Values estimated by a neural network for materials that may not exist (not calculations).

We ran ML-DFT-HSE06 on rhombohedral Na2NiTeO6 [R-3] and found that its predicted band gap is 3.05 eV.

When trigonal HfMo2O8 [P-3m1] is calculated with ML-DFT-HSE06, the predicted band gap is 4.77 eV.

When triclinic AuAsSe4 [P-1] is calculated with ML-DFT-HSE06, the predicted band gap is 1.30 eV.

We ran ML-DFT-HSE06 on rhombohedral CaCd2IrO6 [R-3] and found that its predicted band gap is 1.73 eV.

We ran ML-DFT-HSE06 on Mg3Ga6Te2Pb2Se17 [P21/m] and found that its predicted band gap is 1.56 eV.

When trigonal Ag2MnTi2S6 [P-31m] is calculated with ML-DD-r²SCANH with spin-orbit coupling, the predicted band gap is 0.91 eV.

We ran ML-G0W0 with spin-orbit coupling on K2ZnGeS4 [I-4] and found that its predicted band gap is 4.46 eV.

When monoclinic Li4Ca2Cr3SbO12 [C2] is calculated with ML-DFT-HSE06, the predicted band gap is 2.03 eV.